Properties predicted by machine learning for known or invented materials.

A neutral Ga vacancy defect in monoclinic HgGa4Te2Se (P2/m, no. 10) was studied in ML-r²SCAN+rVV10, where its net magnetic moment of the vacancy supercell relative to the pristine supercell equals 0.000 μ_B.

orthorhombic intermetallic MgZnAl2 (Cmcm, no. 63) was studied in ML-r2SCAN meta-GGA, where its phonon free energy Fph(50 K) equals 35.8 meV atom⁻¹.

monoclinic Ba2PbOF6 (Cc, no. 9) (T = 300 K) was studied in ML-r2SCAN meta-GGA, where its specific-heat-weighted anharmonic phonon linewidth in percent of frequency equals 6.82.

Within ML-r2SCAN meta-GGA, tetragonal intermetallic LaNiZn2 (P4/mmm, no. 123) is found to have a total solar absorptance of an opaque surface of 36.5 %.

orthorhombic La9GaAg3Ru3Au2 (Pmmm, no. 47) was studied in ML-r2SCAN meta-GGA, where its spectral reflectance R(λ) at 650 nm equals 56.6 %.

cubic intermetallic Ga4PdPt (Fm-3m, no. 225) was studied in ML-r2SCAN meta-GGA, where its interband contribution to ε2 at 1.5 eV equals 10.2.

Within ML-r2SCAN meta-GGA, tetragonal intermetallic V4Ta3 (I4/mmm, no. 139) is found to have a N(EF) of 1.21 per eV per atom.

P63mc CdBr2(0001) [4H polytype]/P-421m BaS3(001), lattice match 2 was studied in ML-r²SCAN+rVV10, where its closest atomic contact across the interface equals 3.50 Å.

Within ML-r²SCAN+rVV10, In2(N2H6)F8·2H2O (P-1) is found to have a ZPVE of 170 meV atom⁻¹.

Within ML-r2SCAN meta-GGA, Ti6B3O2N (C2/m) is found to have an incompressibility K of 227 GPa.

Within ML-r2SCAN meta-GGA, trigonal Sr6N3I2Br (P-3m1, no. 164) is found to have a r2SCAN band gap without spin-orbit coupling of 2.27 eV.

Within ML-r2SCAN meta-GGA, hexagonal intermetallic Ni3ZnAl2 (P6/mmm, no. 191) is found to have a volume of 12.9 Å3/atom.